Compound, Space group, Functional, Remark, Result
monoclinic SrLiCa₄FeTeO₆, #15, ML-DFT-r2SCAN, -, distance to the next conduction band of its spin 0.01 eV
monoclinic Ca₂MgSi₆, #12, ML-DFT-r2SCAN, -, reflectance (633 nm) 46.0 %
rhombohedral Zr₂Ni₈Ge₈Ir, #166, ML-DFT-r2SCAN, -, resistivity times mean free path along worst axis 27.9 ×10⁻¹⁶ Ω m²
tetragonal SrLaCuCoO₅, #99, ML-r²SCAN+U shifted to the HSE06 gap, -, onset of direct absorption at 10 per μm 2.98 eV
orthorhombic Sc₄AlN₂, #63, ML-DFT-r2SCAN, -, resistivity times mean free path along worst axis 70 ×10⁻¹⁶ Ω m²
monoclinic CdF₃, #12, ML-r²SCAN shifted to the HSE06 gap, -, efficiency of an ideal solar cell 0.5 μm thick by direct absorption 5.3 %
tetragonal Ge₇S₁₂Cl₄, #81, ML-HSE06+D3, -, density 2.96 g/cm³
tetragonal Ti₂Ir₂Ga, #127, ML-DFT-r2SCAN, -, permittivity at 633 nm (ε1) 7.0
triclinic C₂₀H₃₀F₂CoSe₈O₄, #2, ML-r²SCAN+rVV10, -, distance to the next valence band of its spin 0.165 eV
hexagonal Eu₃RhPd₂In₃, #189, ML-DFT-r2SCAN, -, permittivity at 633 nm (ε2) 13.7
monoclinic Sc₄Ta₂Ga₃N₃, #15, ML-DFT-r2SCAN, -, highest plasma frequency 3.33 eV
Li2GaInS4, I-4, ML-r²SCAN shifted to the HSE06 gap, -, efficiency of an ideal solar cell 0.5 μm thick by direct absorption 0.5 %
tetragonal Sr₃B₇S₁₃I, #141, ML-DFT-HSE06, -, electronic polarisability 62.0 Å³ per formula unit
triclinic DyCdAsSe, #1, ML-DD-r²SCANH with spin-orbit coupling, 4f levels left out, excess of the least direct gap over the band gap by DD-r2SCANH 0.208 eV
hexagonal La₂GaN, #194, ML-DFT-r2SCAN, -, absorption of a small sphere in water (700 to 1350 nm) 6.76 μm²/μm³
InTiSbO6, P312, ML-DFT-r2SCAN, -, largest longitudinal e 0.18 C/m²
orthorhombic Sr₃Te₂S, #71, ML-r²SCAN+rVV10, -, distance to the next valence band 0.008 eV
BaAgP3O9, P212121, ML-r²SCAN and HSE06, -, largest longitudinal g 14 mV m/N
CsMgBO3, P213, ML-DFT-r2SCAN, -, hole Frohlich coupling 13.2
monoclinic Na₂AsS₃, #14, ML-r²SCAN+rVV10 shifted to the HSE06 gap, -, direct absorption at 589 nm 0.0 per μm
hexagonal AcGdIn₂Ni₂, #190, ML-DFT-r2SCAN, -, elastic constant (C13) 60 GPa
orthorhombic Ba₂Al₃In₅, #57, ML-DFT-r2SCAN, -, wavelength (dip in reflectance) 592 nm
Pd8Ge2Bi, P-4n2, ML-DFT-r2SCAN, -, elastic constant (C12) 129 GPa
monoclinic CsSb₂Cl₅, #15, ML-DFT-r2SCAN, -, highest phonon frequency 308 cm-1